Surrogate-model predictions

{"compound": "zinc-blende CdTe", "system": "Mg on Cd's site next to interstitial Cr", "method": "estimated HSE06", "binding energy (positive if they attract) (Mg_Cd(0) + Cr_i(0) → Mg_Cd–Cr_i(0)) [eV]": 0.12}
{"compound": "ZnTe", "space_group": "F-43m", "system": "nearest-neighbor pair of a Mn_Zn substitution and substitutional chlorine on the tellurium sublattice", "method": "ML-estimated HSE06", "binding energy of the 0 complex [eV]": 0.94}
{"compound": "rutile SnO2", "system": "Cl occupying one O site with one Cl atom in place of a host O atom as its nearest neighbour", "method": "ML-HSE06", "binding energy (positive if they attract) (between neutral defects) [eV]": -0.12}
{"compound": "α-quartz SiO2", "system": "nearest-neighbour pair of a vacant O site and Y on the Si sublattice", "method": "surrogate HSE06", "charge-neutral pair binding energy [eV]": 3.1}